Estimates, from a fitted model

For each compound: ML-estimated static dielectric constant ε(0); ML-estimated formation enthalpy [eV/atom]; ML-estimated volume per atom [Å³ per atom]
NaMn1.58Sn0.42O4 is 12.2, -2.02, 11.16
Ba3HoB3S9 is 10.8, -1.60, 23.5
CaZn2O3 (space group Pmmn) is 15.7, -2.27, 12.01
MoCs2SO6 is 7.6, -1.99, 19.36
SrSn(GeO3)3 is 8.7, -2.19, 14.20
Ba3Sr2Ta4S15 is 36.6, -1.69, 24.0
CaAs2H6O9 is 6.6, -1.54, 10.98
RuMg2O4 is 10.3, -2.25, 10.72
LiMg0.95Zn0.05PO4 is 7.3, -2.88, 9.98
SrTaPO2 is 41.7, -2.52, 15.91
Be0.15Mg0.85O is 9.9, -3.10, 9.03
BNdCr2O6 (space group Pnma) is 14.8, -2.88, 10.32
ordered KNbTe0.5Se4.5 is 13.3, -0.77, 27.9
Y2ZnH2RuO5 is 14.6, -2.32, 11.13
Ti0.25Ru0.2475Mo0.0025Hf0.25Sn0.25O2 is 31.6, -2.54, 11.25
Ti0.1Pt0.9PbO3 is 28.4, -1.02, 13.87
MnCu(SO3)2 is 7.1, -1.44, 12.90
CaW0.96Mo0.04O4 is 10.6, -2.79, 12.95
ZrRbSN is 22.2, -1.59, 20.3
Bi2As3H3O9 is 16.3, -1.23, 13.58
Li0.5Co0.85Ni0.15O2 is 12.4, -1.49, 9.18
Co3TbSr4O10 is 15.0, -2.50, 13.44
Cs7Bi2Co2Cl17 is 7.2, -1.74, 31.8
TaNa7S6O24 (space group R-3) is 6.9, -1.97, 13.28
YbPbF7 (space group P21/m) is 7.9, -3.06, 14.07
Ga5Al4Sr2KO16 is 8.4, -2.85, 14.20
MnF4 is 5.5, -2.33, 12.35
Nb2Fe2O7 is 21.5, -2.40, 11.53
Hg3Cd4Sb2O12 is 14.1, -1.25, 13.38
SnCs4Br6 is 7.9, -1.73, 42.2
Sr0.42Ca0.58IF is 8.6, -3.05, 25.5
ZnBa2Ge2S7 is 8.8, -1.32, 26.0